# Surrogate-model predictions for possibly hypothetical materials

Formula, Symmetry, Theory, θD [K]
LaZn₂B₄Mo₆Pb₂, P-6m2, ML-DFT-r2SCAN, 373
Fe3Co5Si, P31m, ML-DFT-r2SCAN, 517